## O$_6$N$_4$ [P4$_2$/mnm], (10$\bar{2}$) surface plane
ML-DFT (r2SCAN) results
ionization potential: 7.9 eV

## Gd$_2$Zr$_2$O$_5$Se$_2$ [I4/mmm]
ML-r2SCAN and HSE06 results
electronic permittivity: 5.2

## CdThTeO6 [P-31c]
ML-PBE0 results
static dielectric constant: 15

## In0.25Ga0.75As0.1875Sb0.8125/In0.8125Al0.1875As0.125P0.875 on InP0.5625Sb0.4375(001)
ML-HSE06+SOC results
remark: this method failed a lab check
hole barrier from the first layer into the second: 0.7 eV

## Na4Ni5O10 [P-1]
ML-r2SCAN+U results
formation energy: -1.3 eV per atom

## K$_2$NaLuP$_2$ [P2$_1$/c]
ML-hybrid DFT (HSE06) results
predicted band gap: 2.3 eV

## Sr$_2$LaRh$_{15}$ [Fm$\bar{3}$m], interchange of one Rh atom and one La atom, charge: 0
ML-DFT (r2SCAN) results
energy to exchange two nearby atoms: 2.3 eV

## Ti$_2$Ta$_3$B$_6$ [Amm2], (110) surface plane
ML-DFT (r2SCAN) results
work function: 4.4 eV

## CdAs$_2$ (cadmium diarsenide) [C222$_1$], hydrogen interstitial defect (H$_\text{i}$)
an ML model of the study of a defect (r2SCAN+rVV10, against HSE06's band edges) results
remark: further charges may be stable
defect's formation energy in mid-gap, under the growth that favours it: 1.2 eV

## Pr2TmScBi2Cl2O8 [Pmm2], F on O's site
ML-r2SCAN with HSE06 band edges results
remark: further charges may be stable; 4f levels left out
transition level above valence band (+1/0): 3.0 eV

## Y$_2$CuAuO$_4$ [P$\bar{6}$m2], (10$\bar{1}$0) surface plane
ML-DFT (r2SCAN) results
ionization potential: 4.9 eV

## ZnRh$_2$ [Pnma], neutral rhodium monovacancy (VRh), Rh-rich limit
ML-DFT (r2SCAN) results
formation energy: 1.1 eV

## amorphous Ge51Ta49 oxide
ML-r2SCAN+rVV10 results
remark: a learned potential made the glass
density: 5.7 g/cm³

## PbW$_2$O$_8$ [P$\bar{3}$m1], (01$\bar{1}$2) surface plane
ML-DFT (r2SCAN) results
ionization potential: 8.7 eV

## amorphous aluminum zirconium silicon hafnium oxide (Al$_{0.31}$Zr$_{0.25}$Si$_{0.22}$Hf$_{0.22}$O$_{1.845}$)
ML-DFT (r2SCAN) results
remark: a learned potential made the glass
static dielectric constant: 12

## K$_2$PbCd$_2$Se$_4$ [C2/m]
ML-r2SCAN+rVV10 results
hole mass: 1.0 m_e

## tetragonal Sr$_2$TiO$_4$(001) deposited on sulvanite-type Cu$_3$VSe$_4$(100)
ML-r2SCAN+rVV10 with HSE06 band edges results
valence offset (film less substrate): -0.6 eV

## amorphous silicon lanthanum oxide (Si$_{0.63}$La$_{0.37}$O$_{1.815}$)
ML-DFT (r2SCAN) results
remark: a learned potential made the glass
predicted gap with tail states: 4.6 eV

## In$_x$Ga$_{1-x}$As (x = 0.125)/In$_{0.0625}$Ga$_{0.9375}$As$_{0.8125}$P$_{0.1875}$ heterojunction on a (001) InAs substrate
ML-HSE06+SOC results
remark: this method failed a lab check
electron barrier from the first layer into the second: 0.1 eV

## Ca$_5$As$_3$F [P6$_3$/mcm], (10$\bar{1}$0) surface plane, from the bulk band edges
ML-hybrid DFT (HSE06) results
ionization potential: 4.0 eV

## amorphous hafnium zinc gallium oxide (Hf$_{0.72}$Zn$_{0.17}$Ga$_{0.11}$O$_{1.775}$)
ML-r2SCAN+rVV10 results
remark: a learned potential made the glass
formation energy: -3.3 eV/atom

## trigonal SnSe$_2$(0001)/cubic C(100) junction
ML-r2SCAN+rVV10 results
remark: this method failed a lab check
work of separation: 1.1 J/m²

## two-layer CdTe$_2$I
ML-r2SCAN+rVV10 results
remark: this method failed a lab check
work of separation: 0.28 J/m²

## BaSrZn2O2Se2 [P3m1], Li on Sr's site
ML-DD-RSH-CAM results
remark: further charges may be stable
transition level above valence band (0/-1): 1.1 eV

## BaSrYWO$_6$ [P$\bar{1}$]
ML-r2SCAN+U results
shear modulus: 64 GPa

## TiNi on a Si(111) substrate
ML-DFT (r2SCAN) results
interface energy: -0.4 J/m²

## Pnnm CrB4(100) on I4/mcm W5Si3(101), fit 3
ML-r2SCAN+rVV10 results
remark: this method failed a lab check
work of separation: 5.2 J/m²

## amorphous Si-Ge-S (33 at.% Ge and 24 at.% S, balance Si)
ML-hybrid DFT (HSE06) results
remark: a learned potential made the glass
predicted gap without tail states: 1.9 eV

## SiO$_2$ (silica) [I4$_1$/acd], oxygen-on-silicon antisite defect (OSi)
ML-DD-RSH-CAM results
remark: further charges may be stable
transition level above valence band (0/-1): 5.2 eV

## SrZnOSe [Cmc2$_1$]
ML-DFT (r2SCAN) results
hole mass: 0.9 m_e

## Mg$_2$Pa$_2$Ni$_2$InZr [P$\bar{4}$m2]
ML-DFT (r2SCAN) results
plasma frequency: 2.4 eV

## Sc6Ti9In10N5 [P3m1]
ML-r2SCAN+rVV10 results
bulk modulus: 110 GPa